Estimates, from a fitted model

ML-estimated optical refractive index:
KAgSO4: 1.6
CaLiCl3 (Pm-3m): 1.7
Ca3Al2S12Si3: 2.2
Bi8Pb5S17: 4.1
RbGePO5: 1.6
CuNCl3F4: 1.7
CdSb2Sn: 3.3
Nb0.39Ta0.61AlO4: 2.0
Mg3Al2Ge3O12: 1.8
Sr2CuAs2O8: 1.7
NbErBa2O6: 2.1
WBa3N4: 2.4
CrSrH2O2F3: 1.6
BiAg2GaSe4: 3.5
Cl3CoK: 1.7
Tm4P2Se2O7: 2.2
Mo2YRbO8: 1.9
NH4CuF3: 1.5
Mn6NaCl7O24: 1.8
Ba2In2Si2IrO11: 1.9
SnSe0.5S0.5: 4.0
Al1.7Ga0.3O3: 1.8
BaCd2Sb0.8P1.2: 3.8
TbFO: 1.8
Al0.19Fe1.81O3: 2.6
Ba0.6Pb0.4HfO3: 2.2
Na2CoS2O14H12: 1.5
VTa3Na8O14: 1.8
Ca1.03Cd0.672Mn0.168Mg0.115Fe0.015C2O6: 1.7
Ni2Rb2S3O12 langbeinite: 1.6
MnW2O7: 2.0
H4ReSe4N: 2.6